Estimates from a network trained on simulations for possibly hypothetical materials:

At the ML-DFT-r2SCAN level, a LaCd gate electrode on amorphous Al$_{2}$O$_{3}$ (remark: a learned potential made the glass; this method failed a lab check) shows an effective work function (EWF) of 3.41 eV.
At the ML-r2SCAN+rVV10 with HSE06 band edges level, CsCl-type PrHg(100) on tetragonal La$_{2}$Pd$_{2}$O$_{5}$(100) (remark: this method failed a lab check; 4f levels left out) shows an n-SBH of 0.59 eV.